Estimates, from a fitted model

Reminder to self: ML-estimated mean atomic volume of CaH4Br4O4 = 16.91 Å³.
Reminder to self: ML-estimated mean atomic volume of In6C3N2 = 15.98 Å³.